Values estimated by a neural network (not calculations)

With ML-DFT-r2SCAN, we obtain for the (121) surface of CaZrO3 (space group Pnma) an IP of 6.2 eV.